Rough figures, taken from calculations and perturbed at random.

Entry for diffusion of interstitial Hf in anatase titanium dioxide (4+ charge state): approximate r2SCAN meta-GGA migration barrier (in all three dimensions) = about 1.78 eV.
Next is diffusion of interstitial Ge in wurtzite gallium nitride (4+ charge state) (remark: In r2SCAN a form with the displaced host atom further from the guest, or the host further rearranged, lies up to 0.5 eV below the lowest compact form), where approximate HSE06 hybrid DFT puts the migration barrier (within the (0 0 1) plane) at about 1.59 eV.
Result for diffusion of interstitial Co in zinc-blende aluminum arsenide (1+ charge state, unpaired electrons: 2), approximate r2SCAN meta-GGA level, migration barrier (in all three dimensions): 1.1 eV.
The predicted migration barrier (in all three dimensions) for Ti migration by the interstitial mechanism in GeO2 (P3121, α-quartz, charge +2) (remark: At the highest saddle the closed shell isn't the lowest electronic state), using approximate HSE06 hybrid DFT, is about 1.65 eV.
Within the approximate HSE06 hybrid DFT approximation, the migration barrier (within the (0 0 1) plane) for F migration by the interstitial mechanism in BeO (P63mc, wurtzite, charge -1) takes the value 0.6 eV.
For the migration barrier (within the (0 0 1) plane) of diffusion of interstitial Ni in bulk 2H-tungsten disulfide (neutral charge state), approximate HSE06 hybrid DFT yields 0.7 eV.
Within the approximate HSE06 hybrid DFT approximation, the migration barrier (within the (0 0 1) plane) for diffusion of interstitial Ti in rhombohedral yttrium oxyfluoride (4+ charge state) (remark: r2SCAN's barrier changed by +0.55 eV from the smaller supercell to the larger, so it may not be converged in the cell's size; In r2SCAN a form with the displaced host atom further from the guest, or the host further rearranged, lies up to 0.8 eV below the lowest compact form; In r2SCAN the search met a form with two or more host atoms on other elements' sites, 3.5 eV under the path's top; The r2SCAN search in 96 sites also met a path whose top is at only about 2.0 eV) takes the value 2.9 eV.
Within approximate r2SCAN meta-GGA, the migration barrier (along [0 0 1]) for diffusion of the N_O-V_O complex in rutile tin dioxide (1+ charge state) comes to about 2.0 eV.
Density functional theory with approximate r2SCAN meta-GGA puts the migration barrier (in all three dimensions) for diffusion of the Pd_Zr-V_Zr complex in rock-salt zirconium nitride at 2.83 eV.
